Estimates, from a fitted model

For each compound: ML-estimated Debye temperature [K]; ML-estimated hardness [gigapascals]
GdInSi2Ir4 = 280, 8.3
Nb1.5Ta0.5O3 = 440, 13.3
V0.13Ta0.87 = 250, 1.95
V2Os = 450, 8.6
FeMgS = 420, 3.77
EuY2O4 = 420, 8.2
MgAs2Sn = 270, 3.63
CaAgGe3 (space group I4mm) = 280, 3.26
Mn4Pd2O = 310, 5.4
Mg2.6Ni11.4P7 = 400, 7.0
BaP2Au2 = 210, 3.00
CoSn4 = 260, 2.57
CeCu0.4Te1.6Ir0.4 = 190, 2.52
Hg0.02Zn0.98 = 320, 0.58
YSn6W6 = 340, 6.0
FeNi4Al5 = 510, 3.94
LiMnF3 = 470, 1.85
Ta0.81Co0.94Rh0.06Sb = 320, 7.5
Cr2Fe3Si3 (space group P63/mcm) = 630, 9.8
zirconium tetraiodide = 110, 0.78
NbPtBi = 200, 4.21
HfAs0.25In0.75 = 240, 4.14
Ru7Si3 = 430, 9.5
S2Nb6W2O21 = 390, 7.1
LuPd0.0544Ni0.6256Si3.13 = 460, 7.8
Ni2SnAu = 230, 2.50
Mn2.66Rh5Si0.6B1.4 = 360, 6.9
V2TiS4 = 430, 5.1
Cu6Sn3Si = 290, 5.2
Nb3Bi14 = 120, 1.06
Fe0.47Ni0.53 = 430, 1.57
Zn3Ga2Si6O18 = 570, 9.6